{"formula": "orthorhombic CMoNi₂", "sg": "Amm2", "case": "(113) slab", "xc": "ML-r2SCAN", "γ_surf [J/m2]": 2.21}
{"formula": "monoclinic Pb₅As₂Te₈", "sg": "C2/m", "case": "(111̄) slab", "xc": "ML-r2SCAN+rVV10", "γ_surf [J/m2]": 0.32}
{"formula": "cubic zirconium carbide", "sg": "Fm3̄m", "case": "(111) slab", "xc": "ML-r2SCAN", "γ_surf [J/m2]": 3.41}
{"formula": "orthorhombic Sr₃Ca₂Ge₁₀P₅", "sg": "Fddd", "case": "(011) slab", "xc": "ML-r2SCAN+rVV10", "γ_surf [J/m2]": 0.81}
{"formula": "monoclinic NiCrTe₄", "sg": "C2/m", "case": "(103) slab", "xc": "ML-r2SCAN+rVV10", "γ_surf [J/m2]": 0.45}
{"formula": "orthorhombic LuTh₂O₂", "sg": "Immm", "case": "(105) slab", "xc": "ML-PBEsol", "γ_surf [J/m2]": 1.18}
{"formula": "monoclinic Ti₃WN₆", "sg": "C2/m", "case": "(101̄) slab", "xc": "ML-r2SCAN", "γ_surf [J/m2]": 0.96}
{"formula": "tetragonal Cu₁₆Fe₇InSn₈Se₃₂", "sg": "I4̄2m", "case": "(001) slab", "xc": "ML-r2SCAN", "γ_surf [J/m2]": 0.40}
{"formula": "tetragonal Nb₅BeTi₂", "sg": "I4/mcm", "case": "(100) slab", "xc": "ML-r2SCAN", "γ_surf [J/m2]": 2.26}
{"formula": "rhombohedral lanthanum aluminate", "sg": "R3̄c", "case": "(101̄4) slab", "xc": "ML-r2SCAN", "γ_surf [J/m2]": 1.51}
{"formula": "hexagonal Ba₅Ga₂Al₃Sn", "sg": "P6̄m2", "case": "(101̄0) slab", "xc": "ML-r2SCAN", "γ_surf [J/m2]": 0.57}
{"formula": "tetragonal Ta₁₁V₄", "sg": "P4₂/mnm", "case": "(001) slab", "xc": "ML-r2SCAN", "γ_surf [J/m2]": 2.81}
{"formula": "tetragonal RbTlI₄", "sg": "I4₁/a", "case": "(110) slab", "xc": "ML-r2SCAN+rVV10", "γ_surf [J/m2]": 0.17}
{"formula": "monoclinic Y₆ScAl₁₁Fe₄Pt₆", "sg": "C2", "case": "(101̄) slab", "xc": "ML-r2SCAN", "γ_surf [J/m2]": 1.58}
{"formula": "AgFeO(SeO3)", "sg": "P21", "case": "(100) surface", "xc": "ML-r2SCAN+U", "γ_surf [J/m2]": 0.45}
{"formula": "tetragonal K₂Rb₄Zn₃At₄Cl₂F₆", "sg": "I4/mmm", "case": "(110) slab", "xc": "ML-r2SCAN+rVV10", "γ_surf [J/m2]": 0.31}
{"formula": "cubic RbWSe₃", "sg": "Pm3̄m", "case": "(100) slab", "xc": "ML-PBEsol", "γ_surf [J/m2]": 0.16}
{"formula": "tetragonal NH₄KI₂", "sg": "I4₁/amd", "case": "(001) slab", "xc": "ML-r2SCAN", "γ_surf [J/m2]": 0.11}
{"formula": "orthorhombic Ta₆NbC₄", "sg": "Cmcm", "case": "(130) slab", "xc": "ML-r2SCAN", "γ_surf [J/m2]": 2.46}
{"formula": "hexagonal UNi₂Al₃", "sg": "P6/mmm", "case": "(112̄2) slab", "xc": "ML-r2SCAN", "γ_surf [J/m2]": 1.83}
{"formula": "trigonal Nb₃Co₈Al", "sg": "P3m1", "case": "(0001) slab", "xc": "ML-r2SCAN", "γ_surf [J/m2]": 2.38}
{"formula": "monoclinic CaTi₃N", "sg": "C2/m", "case": "(010) slab", "xc": "ML-r2SCAN", "γ_surf [J/m2]": 1.34}
{"formula": "B2 TmZn", "case": "(111) slab", "xc": "ML-r2SCAN", "γ_surf [J/m2]": 1.42}
{"formula": "cubic ZrMn₂Zn", "sg": "Fm3̄m", "case": "(331) slab", "xc": "ML-r2SCAN", "γ_surf [J/m2]": 1.59}